Approximate values from a learned model

ML-r²SCAN+rVV10 gives P-31c Ti6O(10-10) on Fd-3m Si(110) (remark: this method failed a lab check) an interfacial work of separation of 3.8 J/m².